Output of a DFT surrogate for known or invented materials (not calculations).

Compound & Symmetry & Functional & Longitudinal sound velocity vL [km/s] \\
\hline
LaMg11Ta & C2/m, no. 12 & ML-DFT (r2SCAN) & 5.3 \\